These notes report only estimates from a machine-learned model of what the named methods would give, not calculations or measurements. Some random noise has been added.

We consider one Te atom in place of a host O atom in the first coordination shell of substitutional As on the Al site in α-Al2O3, for which the surrogate HSE06 binding energy (separated minus paired, all defects neutral) is 1.1 eV.
The surrogate HSE06 result for the neutral complex binding energy of B substituting for Ga and an extra Na atom between lattice sites on neighbouring sites in GaAs (F-43m) is 0.3 eV.
When the nearest-neighbour configuration of the Nb_i defect and interstitial B in AlAs is treated with surrogate HSE06, the binding energy (neutral pair relative to its separate neutral parts, positive if bound) is 2.4 eV.
For ZrO2 containing Ag on the Zr sublattice and the Ca_Zr substitutional defect as nearest neighbours, we find the surrogate HSE06 pair binding energy (energy of the isolated neutral defects minus that of the neutral pair) to be -0.09 eV.
